ML estimates for possibly hypothetical materials (not calculations)

Calculations on the Ge(001)–NbCr₂ interface with ML-r2SCAN with HSE06 band edges (remark: this method failed a lab check) yield an Ec − EF at the interface of 0.51 eV. With ML-r2SCAN meta-GGA, we obtain for a pair of Bi_Fe and Fe_Bi antisite defects in FeBi₂O₄Cl in P4/mmm (charge: 0) an E_f (close antisite pair) of 2.35 eV. Calculations on Cr₄Ti₅GeO₁₈ in P1̄ with ML-r2SCAN+U (remark: without LO-TO splitting) yield a highest phonon wavenumber at q = 0 (without LO–TO splitting) of 796 cm-1. With ML-r2SCAN meta-GGA, we obtain for Ga and Ti on each other's sites in Ga2TiTe3 in C2/m (charge: 0) an E_f (close antisite pair) of 1.57 eV. Calculations on AlNi₆Ge₄Ir₃ in P6̄ with ML-r2SCAN meta-GGA yield a heat of formation of -0.30 eV atom⁻¹. With ML-r2SCAN+rVV10, we obtain for a-Zr₀.₇₄La₀.₂₂Ti₀.₀₄OxNy (N/(N+O) = 0.6) (remark: a learned potential made the glass) a formation energy per atom (E_form) of -2.45 eV atom⁻¹. Calculations on CaHAsO4·H2O in Pbcn with ML-HSE06 hybrid DFT yield a predicted bandgap energy of 6.29 eV. With ML-r2SCAN meta-GGA, we obtain for the Ca-Zn-Ga compound Ca₂Zn₆Ga in P3̄m1 an ωp of 5.36 eV.